Machine-learning estimates, not calculations

Calculations on TmAu(110) deposited on Si<sub>2</sub>CN<sub>4</sub>(100) with ML-estimated r2SCAN+rVV10 (remark: this method failed a lab check: work of separation) yield a work of separation of 2.1 J/m².
Calculations on Pm-3m SmRh(100) on Im-3m Mo(110) with ML-estimated r2SCAN+rVV10 yield a work of separation of 4.5 J/m².
With ML-estimated r2SCAN+rVV10, we obtain for TaN(10-11) (P-62m) deposited on Bi<sub>2</sub>Ru<sub>2</sub>O<sub>7</sub>(100) a work of separation of 2.4 J/m².
Calculations on NiSi(011) deposited on YCu<sub>5</sub>(10-10) with ML-estimated r2SCAN+rVV10 yield a work of separation of 3 J/m².
With ML-estimated r2SCAN+rVV10, we obtain for Cmcm FeAl6(100) on Pm-3m TiTc(110) a work of separation of 3.8 J/m².
With ML-estimated r2SCAN+rVV10, we obtain for Pa-3 PdSb2(110) on Fm-3m Al(110) a work of separation of 1.9 J/m².
With ML-estimated r2SCAN+rVV10, we obtain for Zr(0001) deposited on Co<sub>2</sub>B(101) a work of separation of 4.7 J/m².
With ML-estimated r2SCAN+rVV10, we obtain for Ti(0001) on Mo2C(110) (ζ-Fe2N structure) (remark: this method has passed no lab check, and failed one on pairs that react) a work of separation of 5.2 J/m².
Calculations on LuPd(110) deposited on SnSe<sub>2</sub>(0001) with ML-estimated r2SCAN+rVV10 (remark: this method failed a lab check: work of separation) yield a work of separation of 2.4 J/m².
With ML-estimated r2SCAN+rVV10, we obtain for BaMoO<sub>4</sub>(001) deposited on cubic LaAlO<sub>3</sub>(110) a work of separation of 1.1 J/m².
Calculations on Ce(111) on C(110) (diamond structure) with ML-estimated r2SCAN+rVV10 (remark: this method failed its lab check) yield a work of separation of 4.5 J/m².
With ML-estimated r2SCAN+rVV10, we obtain for YAg(110) deposited on tetragonal HfO<sub>2</sub>(001) (remark: this method failed a lab check: work of separation) a work of separation of 1.9 J/m².
With ML-estimated r2SCAN+rVV10, we obtain for Im-3m W(111) on P-3m1 Ag2BaS2(0001) (remark: this method failed a lab check: work of separation) a work of separation of 2.8 J/m².
With ML-estimated r2SCAN+rVV10, we obtain for AuSn(10-10) deposited on HfW<sub>2</sub>(100) a work of separation of 3.7 J/m².
Calculations on Fm-3m MgSe(100) on I41/a SrMoO4(001) with ML-estimated r2SCAN+rVV10 yield a work of separation of 1 J/m².
Calculations on Al(100) deposited on Cu(110) with ML-estimated r2SCAN+rVV10 yield a work of separation of 3.2 J/m².